A fitted model's guesses for possibly hypothetical materials (not first-principles results)

We ran ML-r²SCAN on Ga$_3$Ge$_2$As$_2$ (space group I4$_1$/amd, #141) and found that its shear elastic modulus is 35.9 GPa.
When KYS$_2$ (10$\bar{1}$4) covered by Pd$_7$Se$_4$ (100), fit 2 is calculated with ML-r2SCAN+rVV10 (remark: this method failed a lab check), the work of separation is 1.13 J/m2.